Surrogate-model predictions for real and hypothetical materials.

Task: estimate the ML-r2SCAN meta-GGA result for Zr₁₅Cu₃Ge₂Pd₁₀ [P4/mmm].
Answer: imaginary part of the interband dielectric function at 3 eV 10.2

Task: estimate the ML-r2SCAN meta-GGA result for intermetallic PrMnNi₄ [P2/m].
Answer: imaginary part of the interband dielectric function at 3 eV 13.5

Task: estimate the ML-r2SCAN meta-GGA result for Ti₃CuN (titanium copper nitride) [P3̄m1].
Answer: imaginary part of the interband dielectric function at 3 eV 13.2

Task: estimate the ML-r2SCAN meta-GGA result for intermetallic GaAgAuIn [F4̄3m].
Answer: imaginary part of the interband dielectric function at 3 eV 7.35